Task: estimate the ML-r2SCAN with spin–orbit coupling result for Ba₂PbO₆H₆ (R3̄, #148).
Answer: valence-band spin splitting 0.00 meV

Task: estimate the ML-r2SCAN with spin–orbit coupling result for TaFrH₂SO₃ (P2₁/c, #14).
Answer: valence-band spin splitting 0.00 meV

Q: What does ML-r2SCAN with spin–orbit coupling give for Sn₇H₁₁ClN₂OS (C2, #5)?
A: The valence-band spin splitting is 8.83 meV.

Q: What does ML-r2SCAN with spin–orbit coupling give for RhBa₄AsI₂ (P2/m, #10)?
A: The valence-band spin splitting is 0.00 meV.

Q: What does ML-r2SCAN with spin–orbit coupling give for HfGeF₈ (Pmma, #51)?
A: The valence-band spin splitting is 0.00 meV.

Q: What does ML-r2SCAN with spin–orbit coupling give for In₂Zn₂YAcSe₆ (Pnma, #62)?
A: The valence-band spin splitting is 0.00 meV.

Task: estimate the ML-r2SCAN with spin–orbit coupling result for C₁₁Cl₁₂N₃ (I4/mmm, #139).
Answer: valence-band spin splitting 0.00 meV

Task: estimate the ML-r2SCAN with spin–orbit coupling result for NbGd₃O₄Se₃ (Pna2₁, #33).
Answer: valence-band spin splitting 0.06 meV